BiSb$_2$Y (space group P4/mmm, no. 123) by ML-r2SCAN+rVV10 → stiffness coefficient c$_{13}$ 46 GPa